Machine-learning estimates, not calculations

{"formula": "beta-Ga2O3", "sg": "C2/m", "case": "nitrogen-boron pair (NO–BGa)", "xc": "ML-DFT-HSE06", "Eb (energy released on pairing) for neutral pair from neutral constituents [eV]": 0.2}
{"formula": "monoclinic HfO2", "case": "tantalum-scandium pair (TaHf–ScHf)", "xc": "estimated DFT-HSE06", "Eb (energy released on pairing) for neutral pair from neutral constituents [eV]": 4.29}